# Estimates from a network trained on simulations for real and hypothetical materials (not first-principles results)

[ML-r2SCAN shifted to the HSE06 gap] YAl2TaO7 (yttrium aluminum tantalum oxide) in Imma: Δn (long-wavelength limit) = 0.048
[ML-r2SCAN shifted to the HSE06 gap] Zn2Ge3O8 in C2/m: Δn (long-wavelength limit) = 0.040
[ML-r2SCAN+rVV10 shifted to the HSE06 gap] Hg2PBrCl in C2/m: Δn (long-wavelength limit) = 0.190
[ML-r2SCAN+rVV10 shifted to the HSE06 gap] Sr2HfS4 (strontium hafnium sulfide) in I4/mmm: Δn (long-wavelength limit) = 0.047
[ML-r2SCAN+rVV10 shifted to the HSE06 gap] SnGaSbSe in R3m: Δn (long-wavelength limit) = 0.198
[ML-r2SCAN shifted to the HSE06 gap] Pb(SeO3)2 in P21/c: Δn (long-wavelength limit) = 0.106
[ML-r2SCAN+rVV10 shifted to the HSE06 gap] C12H15NO5 in P2_1: Δn (long-wavelength limit) = 0.171
[ML-r2SCAN shifted to the HSE06 gap] Mg2Pt3O8 (magnesium platinum oxide) in C2/m: Δn (long-wavelength limit) = 0.224
[ML-r2SCAN shifted to the HSE06 gap] SrAgAlF6 (strontium silver aluminum fluoride) in P-31c: Δn (long-wavelength limit) = 0.0114
[ML-r2SCAN+rVV10 shifted to the HSE06 gap] Sr9Ca4Pa8Hg3P24 in P-1: Δn (long-wavelength limit) = 0.219
[ML-r2SCAN shifted to the HSE06 gap] Al3O3(VO4) in Imma: Δn (long-wavelength limit) = 0.092
[ML-r2SCAN shifted to the HSE06 gap] NaInScNbO6 in C2/m: Δn (long-wavelength limit) = 0.085